A fitted model's guesses for real and hypothetical materials (not simulated directly):

We ran ML-r²SCAN on Zn dissolved in Al at 900 K and found that its ΔG_seg at grain boundaries is -0.16 eV.
We ran ML-r²SCAN on an YAu contact on Ge (100) and found that its specific interface energy γi is -0.14 J/m².
When the PdS2 bilayer is calculated with ML-r²SCAN+rVV10 (remark: this method failed a lab check), the interfacial work of separation is 0.400 J/m².
When a (110)-oriented surface of InN5Y4 in I4/m (from the bulk band edges) is calculated with ML-r²SCAN, the IP is 3.61 eV.
We ran ML-r²SCAN on O6TiY2Zn in P21/c and found that its ion-clamped dielectric constant is 4.91.
When CaNiRhGa2 in I-4m2 is calculated with ML-r²SCAN, the K0 is 94 GPa.
We ran ML-r²SCAN on a learned potential's paths on Ag_i diffusion in Ag3Pm5 in I4/mcm (path: the easiest) and found that its migration barrier Em is 0.35 eV.
When a dilute Ir solute in tin in I41/amd is calculated with ML-r²SCAN, the ΔH_sol (elemental solute reference) is 0.24 eV.
We ran ML-r²SCAN on AlNiSi2YZr in P21/m and found that its resistivity ρ at 300 K is 32.0 uOhm cm.
We ran ML-r²SCAN+rVV10 on the (021) surface of Sc3InSe6 in Cmc21 and found that its surface energy γ is 0.54 J/m².
We ran ML-HSE06 on Ba2Mg10N20Sr3W5 in Pmn21 and found that its predicted band gap is 3.76 eV.
When the neutral point defect V_Rb in Rb8Tl11 in R-3c (at the Rb-rich extreme) is calculated with ML-r²SCAN, the formation energy is 0.92 eV.
We ran ML-r²SCAN+rVV10 on a dilute Sr solute in Bi in R-3m and found that its ΔH_sol (elemental solute reference) is -1.23 eV.
We ran ML-r²SCAN on the (130) surface of LaGaO2Se in Cmcm and found that its IP is 4.91 eV.
When Lu5Si3 on AlGaN2(10-10) is calculated with ML-r²SCAN with HSE06 band edges (remark: this method failed a lab check), the Schottky barrier height for electrons is 1.53 eV.
When a film of PtF4 (010) [Fdd2] on LuPO4 (100) [I41/amd] is calculated with ML-r²SCAN+rVV10 with HSE06 band edges, the Ev(PtF4) - Ev(LuPO4) is -0.35 eV.
When amorphous Y–Si–Ta–O (31.1 at.% Y, 3.4 at.% Si, 3.4 at.% Ta and 62 at.% O) is calculated with ML-r²SCAN+rVV10 (remark: a learned potential made the glass), the Young's modulus is 111 GPa.
When P4Pd15Sb12W in R3m is calculated with ML-HSE06, the predicted band gap is 0.00 eV.
When the Rh (111)/ZrC (001) interface is calculated with ML-r²SCAN+rVV10 (remark: this method failed a lab check), the ideal work of separation (W_sep) is 3.57 J/m².
When β-AlIn0.5Ga0.5O3/β-In0.25Ga1.75O3 on β-Al0.75Ga1.25O3(−201) is calculated with an ML model of a dielectric-dependent hybrid + spin-orbit coupling (remark: this method failed a lab check), the Ec(β-In0.25Ga1.75O3) - Ec(β-AlIn0.5Ga0.5O3) is -0.29 eV.
When the neutral point defect V_Ba in B2BaBr2O6Zn3 in P-3 (at the Ba-rich extreme) is calculated with ML-r²SCAN, the formation energy is 10.96 eV.
When a (10-1)-oriented surface of N7Se10 in C2/m is calculated with ML-LDA, the vacuum work function is 5.29 eV.
When Gd2SeTe2 in P-1 is calculated with ML-r²SCAN (remark: without LO-TO splitting), the maximum zone-center phonon frequency (no LO-TO splitting) is 180 cm-1.
When a (131)-oriented surface of CaZr8 in Cmcm is calculated with ML-PBEsol, the vacuum work function is 3.35 eV.